{"compound": "Zn12Sb3Se6I5Br2", "space_group": "C2/m", "method": "ML-r²SCAN", "hole effective mass m_p* [m_0]": 0.67}
{"compound": "Sc4BiBPtSeS9", "space_group": "#5", "method": "ML-r2SCAN+rVV10", "hole effective mass m_p* [m_0]": 1.53}
{"compound": "CuPbF6", "space_group": "#12", "method": "ML-r²SCAN", "hole effective mass m_p* [m_0]": 4.5}
{"compound": "Ga2Bi2Zr3O12", "space_group": "#139", "method": "ML-r²SCAN", "hole effective mass m_p* [m_0]": 2.00}
{"compound": "Tl3Cu2Br5", "space_group": "Pnma", "method": "ML-r2SCAN+rVV10", "hole effective mass m_p* [m_0]": 4.9}
{"compound": "C3H9Cl3GaOP", "space_group": "#9", "method": "ML-r2SCAN+rVV10", "hole effective mass m_p* [m_0]": 12.7}
{"compound": "magnesium germanium nitride", "space_group": "#166", "method": "ML-r²SCAN", "hole effective mass m_p* [m_0]": 0.98}
{"compound": "Al5In5As6P4", "space_group": "#5", "method": "ML-r2SCAN+rVV10", "hole effective mass m_p* [m_0]": 0.49}
{"compound": "Ba5P2OSe", "space_group": "#36", "method": "ML-r2SCAN+rVV10", "hole effective mass m_p* [m_0]": 0.70}
{"compound": "CsGdNiS3", "space_group": "Cmcm", "method": "ML-r2SCAN+rVV10", "hole effective mass m_p* [m_0]": 2.27}
{"compound": "CaCd(SO4)2", "space_group": "#119", "method": "ML-r²SCAN", "hole effective mass m_p* [m_0]": 3.4}
{"compound": "Sr3GeSi2O9", "space_group": "#15", "method": "ML-r2SCAN+rVV10", "hole effective mass m_p* [m_0]": 6.1}
{"compound": "CuPS3", "space_group": "P42/mnm", "method": "ML-r²SCAN", "hole effective mass m_p* [m_0]": 1.80}
{"compound": "Mn4H10TeS2I4", "space_group": "#1", "method": "ML-r2SCAN+rVV10", "hole effective mass m_p* [m_0]": 3.21}
{"compound": "NH4LiMnBr4", "space_group": "#33", "method": "ML-r2SCAN, averaged at 300 K, over all directions", "direction-averaged hole mass [m_0]": 4.5}
{"compound": "KRaBiO4", "space_group": "I4mm", "method": "ML-r²SCAN", "hole effective mass m_p* [m_0]": 3.9}